# Output of a DFT surrogate for known or invented materials

GeNS (Pnna) / ML-r2SCAN+rVV10 / conduction-band effective mass 0.7 m_0
MnBr₂·H₂O (Pnma) / ML-r2SCAN+rVV10 / conduction-band effective mass 2.0 m_0